Properties predicted by machine learning for possibly hypothetical materials.

Task: estimate the ML-r2SCAN result for trigonal CaHfN4Zr2 (P-3).
Answer: solar absorptance α_s (opaque) 41.9 %

Q: What does ML-r2SCAN give for cubic InIrPtZn (F-43m)?
A: The solar absorptance α_s (opaque) is 38.9 %.

Q: What does ML-r2SCAN give for tetragonal NdPdSb2 (P4/nmm)?
A: The solar absorptance α_s (opaque) is 39.0 %.

Q: What does ML-r2SCAN give for tetragonal C4Hf4Nb (I4/m)?
A: The solar absorptance α_s (opaque) is 49.5 %.

Task: estimate the ML-r2SCAN result for Nb3V10Mo3W5 (C2/m).
Answer: solar absorptance α_s (opaque) 34.8 %

Q: What does ML-r2SCAN give for orthorhombic BaZn5 (Cmcm)?
A: The solar absorptance α_s (opaque) is 38.2 %.

Task: estimate the ML-r2SCAN result for LaCa3Mg8 (P-1).
Answer: solar absorptance α_s (opaque) 26.6 %

Q: What does ML-r2SCAN give for monoclinic CLa2NRu4Si2 (P2_1/m)?
A: The solar absorptance α_s (opaque) is 49.1 %.

Q: What does ML-r2SCAN give for tetragonal Li2Pt3SnZr6 (I-42m)?
A: The solar absorptance α_s (opaque) is 45.3 %.

Q: What does ML-r2SCAN give for tetragonal MnPd4Sc5 (P4/mmm)?
A: The solar absorptance α_s (opaque) is 39.0 %.

Q: What does ML-r2SCAN give for Cs8Pd2F27 (Imma)?
A: The solar absorptance α_s (opaque) is 85.0 %.

Q: What does ML-r2SCAN give for ScMg2Rh2 (I4/mmm)?
A: The solar absorptance α_s (opaque) is 40.4 %.

Task: estimate the ML-r2SCAN+rVV10 result for monoclinic Na3PaTe6U2 (C2/m).
Answer: solar absorptance α_s (opaque) 77.6 %

Task: estimate the ML-r2SCAN result for monoclinic Mo16Si2Ta3W (C2/m).
Answer: solar absorptance α_s (opaque) 35.5 %

Q: What does ML-r2SCAN give for tetragonal Ag3Ba2MgP4 (P-4m2)?
A: The solar absorptance α_s (opaque) is 58.7 %.

Task: estimate the ML-r2SCAN result for filled skutterudite As12BaRu4.
Answer: solar absorptance α_s (opaque) 57.0 %